Ca3Mg2ScZn3In8 (I-4m2) by ML-r2SCAN meta-GGA → resistivity times mean free path 22 ×10⁻¹⁶ Ω m²
Zn11Al3Mg22Ca3 (C2/m, No. 12) by ML-r2SCAN meta-GGA → elastic constant (C33) 94 GPa
Zn2Si2Sb3P (C2, No. 5), at 300 K by ML-r²SCAN+rVV10 → four phonon percent of heat carrying phonons scattering 11
C3H7N3O5 (C2/c, No. 15), at 300 K by ML-r²SCAN+rVV10 → median free path (heat carriers) 8 nm
ZnCu2Mg6 (Immm, No. 71) by ML-r2SCAN meta-GGA → sunlight absorbed by an opaque piece 15 %
Y2RhSiBi (P321, No. 150) by ML-r2SCAN meta-GGA → estimated band gap with spin-orbit coupling 0.0 eV
RuGa3 (Immm, No. 71) by ML-r2SCAN meta-GGA → mean interband ε2 from 800 to 2500 nm 13
β-Zr2O9P2, at 300 K by ML-r2SCAN meta-GGA → tunnelling percent of conductivity 10
Zr3CoNi2As3 (P-6m2) by ML-r2SCAN meta-GGA → rms Fermi velocity 2.2 ×10⁵ m/s
Nb2CuCsO8 (P-3m1, No. 164) by ML-r2SCAN meta-GGA → electron density of states mass 12 m_e
ErSb2O4Br (P4/mmm, No. 123) by ML-HSE06 hybrid DFT → reflectance below the gap 0.16
AuBa8Si5 (I-4, No. 82) by ML-r²SCAN+rVV10 → mean sound speed 1.9 km/s